# Values estimated by a neural network

ML-r2SCAN run on V4Si2WN in #164 finished: bulk resistivity × electron mean free path = 12 ×10⁻¹⁶ Ω m²